Surrogate-model predictions

{"compound": "monoclinic HfO2", "system": "Ti_Hf-Cr_i complex", "method": "surrogate HSE06", "reaction energy gain for Ti_Hf(-1) + Cr_i(-1) → Ti_Hf–Cr_i(-2) [eV]": 0.32}
{"compound": "rutile SnO2", "system": "1NN complex of interstitial Cu with C at a site normally held by Sn", "method": "estimated HSE06", "remark": "shallow levels aren't counted", "transition level above valence band (+2/+1) [eV]": 1.67}
{"compound": "rutile GeO2", "space_group": "P42/mnm", "system": "Sb_Ge-Cl_i pair", "method": "ML-estimated HSE06", "binding energy (positive if they attract) (Sb_Ge(+1) + Cl_i(-1) → Sb_Ge–Cl_i(0)) [eV]": 0.65}
{"compound": "bulk 2H-WS2", "system": "nearest-neighbour pair of Ga at a site normally held by W and the Y-on-W substitution", "method": "ML-HSE06", "binding energy (positive if they attract) (between neutral defects) [eV]": 0.94}
{"compound": "diamond (C)", "system": "one Ba atom in place of a host C atom adjacent to a single Cr atom replacing C", "method": "surrogate HSE06", "remark": "shallow levels aren't counted", "(+1/0) level measured from the valence band maximum [eV]": 2.17}
{"compound": "4H-SiC", "system": "Sn_C + V_C complex in charge state +2", "method": "ML-HSE06", "diffusion barrier [eV]": 7.05}
{"compound": "bulk 2H-MoS2", "system": "first-neighbour pair formed by the O_S substitutional defect and a single Sc atom replacing Mo", "method": "ML-estimated HSE06", "binding energy (positive if they attract) (O_S(0) + Sc_Mo(-1) → O_S–Sc_Mo(-1)) [eV]": 0.62}
{"compound": "MgO", "space_group": "Fm-3m", "system": "nitrogen interstitial beside a hydrogen atom at an interstitial site", "method": "surrogate HSE06", "remark": "shallow levels aren't counted", "transition level above valence band (0/-2) [eV]": 5.91}